Machine-learning estimates, not calculations

We ran surrogate r2SCAN+rVV10 on a film of fcc Ag(111) on CrB-type NiB(010) and found that its interface separation energy is 2.2 J m-2.